Estimated by a model fitted to DFT

## wurtzite GaN [P63mc], Mn_Ga-P_N complex
estimated HSE06 results
pair binding energy for a Fermi level at the conduction band's bottom: 0.12 eV

## diamond cubic Si [Fd-3m], extra, interstitial silicon atom beside an extra, interstitial iron atom
ML-estimated HSE06 results
remark: shallow levels aren't counted
+2/+1 ionization level above the VBM: 0.15 eV

## 4H-SiC, complex of the Si vacancy and an extra, interstitial Mn atom
surrogate HSE06 results
E_B (neutral): 5.29 eV

## ZrSiO4, interstitial Pt atoms in charge state +2, zircon-type
ML-estimated HSE06 results
energy barrier for diffusion (excluding formation): 1.11 eV

## monoclinic HfO2 [P21/c], Li_i defect and the O interstitial on neighbouring sites
estimated HSE06 results
remark: shallow levels aren't counted
E(+1/-1) − E_VBM: 2.12 eV

## wurtzite AlN, Cl_N-Mn_i complex
ML-predicted HSE06 results
remark: shallow levels aren't counted
E_C − ε(+1/0): 0.59 eV

## ceria (CeO$_{2}$), defect pair of a Mn interstitial and a vanadium interstitial
estimated hybrid DFT (HSE06) results
remark: shallow levels aren't counted
(0/-) acceptor level above the valence band: 3.39 eV

## tungstenite (WS2) [P63/mmc], interstitial Cr atom adjacent to Al substituting for W
ML-estimated HSE06 results
binding energy of the 0 complex: 2.42 eV

## beta-Si3N4, nearest-neighbour configuration of a single P atom replacing N and the Hf_Si substitutional defect
estimated HSE06 results
remark: shallow levels aren't counted
CBM-referenced depth of ε(+3/+2): 5.3 eV

## diamond, As_C-Cl_i complex
ML-predicted HSE06 results
energy gain upon As_C(0) + Cl_i(-1) → As_C–Cl_i(-1): 1.72 eV

## monoclinic ZrO2 [P21/c], La on Zr's site next to interstitial vanadium (V, which isn't a vacancy)
ML-estimated HSE06 results
pair binding energy for n-type limit, EF = Ec (energy cost of separating the pair): 0.13 eV

## α-quartz SiO2 [P3221], single C atom replacing Si as a nearest neighbour of the N_i defect
ML-estimated HSE06 results
binding energy when E_F lies at the valence band's top: 1.08 eV

## zinc-blende InP, interstitially diffusing H in the -1 charge state
ML-estimated r2SCAN results
migration barrier: 1.17 eV

## HfZrO4 [Pc], complex of a vacancy left by a missing Hf atom and the O interstitial at nearest-neighbour separation, an ordered alloy
ML-HSE06 results
binding energy (Fermi level at the host's own trapped hole's level): 2.41 eV

## orthorhombic Si2N2O, Ga in interstitial configuration carrying total charge +3
ML-HSE06 results
migration barrier: 0.77 eV

## InGaZnO4 [P2/m], nearest-neighbor pair of an O interstitial and a Mg_Zn substitution, an ordered alloy
ML-predicted HSE06 results
energy released by the reaction Mg_Zn(0) + O_i(+1) → Mg_Zn–O_i(+1): 0.11 eV

## Cu2O [Pn-3m], first-neighbour pair formed by interstitial Cr and one F atom in place of a host O atom
ML-predicted HSE06 results
pair binding energy for a Fermi level at the valence band's top: -0.24 eV

## β-Ga2O3, Mg occupying one Ga site paired with B occupying one Ga site at nearest-neighbour distance
estimated HSE06 results
binding energy (positive if they attract) (B_Ga(+1) + Mg_Ga(0) → B_Ga–Mg_Ga(+1)): 0.58 eV

## α-Al2O3, N at an interstitial site as a nearest neighbour of one C atom in place of a host Al atom
ML-HSE06 results
association energy for C_Al(+2) + N_i(+2) → C_Al–N_i(+4): 1.26 eV

## B4 ZnO, nearest-neighbour configuration of substitutional Si on the Zn site and Ta on the Zn sublattice
ML-estimated HSE06 results
remark: shallow levels aren't counted
thermodynamic charge transition level (+4/+3) from the valence band: 1.46 eV

## 2H-WSe2, single Cl atom replacing Se and the C_Se substitutional defect side by side
ML-HSE06 results
binding energy with the Fermi level at the valence band's top: 0.15 eV

## hafnon (HfSiO4), complex of a Mg atom occupying a Si site and Si replacing a Hf atom
estimated HSE06 results
remark: shallow levels aren't counted
(+1/0) level measured from the valence band maximum: 0.86 eV

## zinc-blende CdTe, nearest-neighbor pair of a Ti_Cd substitution and carbon replacing a tellurium atom
ML-predicted HSE06 results
remark: shallow levels aren't counted
0/-1 level relative to the VBM: 1.38 eV

## bixbyite In2O3, Te_O-O_i pair
ML-predicted HSE06 results
remark: shallow levels aren't counted
(+5/+2) level measured from the valence band maximum: 0.8 eV

## Y2O3 [Ia-3], migration of interstitial S, bixbyite, charge +2
ML-r2SCAN results
activation energy for migration: 1.58 eV

## zinc-blende GaAs [F-43m], complex of molybdenum in place of one gallium atom and an yttrium atom occupying a gallium site
ML-predicted HSE06 results
binding energy (positive if they attract) (between neutral defects): 0.1 eV

## rhombohedral LaAlO3, interstitial H next to interstitial N
ML-HSE06 results
remark: shallow levels aren't counted
thermodynamic +2/0 level above the valence band: 2.09 eV

## rhombohedral YOF, substitutional Zr on the Y sublattice diffusing with a Y vacancy with charge -2
surrogate r2SCAN results
migration enthalpy: 3.28 eV

## molybdenite (MoS2) [P63/mmc], C on S's site next to Mg on Mo's site
ML-HSE06 results
remark: shallow levels aren't counted
-1/-2 level below the conduction band minimum: 0.54 eV

## rutile GeO2, fluorine in place of one oxygen atom next to substitutional lithium on the germanium sublattice
ML-HSE06 results
remark: shallow levels aren't counted
thermodynamic -1/-2 level above the valence band: 1.5 eV

## hexagonal La2O3, As atom occupying an O site next to the La vacancy
surrogate HSE06 results
remark: shallow levels aren't counted
+4/+2 ionization level above the VBM: 1.94 eV

## α-SnO [P4/nmm], Ta at a site normally held by Sn and Br on the O sublattice side by side
ML-HSE06 results
pair binding energy (Br_O(+1) + Ta_Sn(+1) → Br_O–Ta_Sn(+2)): -0.27 eV